# Values estimated by a neural network for known or invented materials (not calculations)

When glassy Ga0.5La0.35Nb0.15O1.65 is calculated with ML-r2SCAN+rVV10 (remark: a learned potential made the glass), the Young modulus is 86 GPa. When Sr3Zr2Zn5Ni8 (space group P1) is calculated with ML-DFT-r2SCAN, the modulus of elasticity in shear is 34 GPa. When Mg3In6Br4Cl8 (space group P4/mmm) is calculated with ML-DFT-r2SCAN, the modulus of elasticity in shear is 9 GPa. We ran ML-DFT-r2SCAN on a (301) slab of Ce3SiGe2S4O8 (space group P42/mnm) and found that its E_vac − E_VBM is 6.0 eV. We ran ML-r2SCAN+U on LiCr(ReO3)2 (space group P3) (remark: without LO-TO splitting) and found that its highest-frequency Γ mode without LO–TO splitting is 762 cm⁻¹. When tetragonal ZnSnP2 (100) on a rhombohedral MgCN2 (01-12) substrate is calculated with ML-r2SCAN+rVV10 with HSE06 band edges, the valence band offset ΔEv (positive if lower in MgCN2) is 1.3 eV. When crystalline NbZrN2 deposited on amorphous Al2O3 is calculated with ML-DFT-r2SCAN (remark: a learned potential made the glass; this method failed a lab check), the gate electrode EWF is 4.1 eV. We ran ML-r2SCAN+rVV10 on Y(0001) on BaO(110) (rock salt structure) (remark: this method failed a lab check) and found that its reversible work per unit area to separate the interface into two free surfaces is 1.7 J m-2.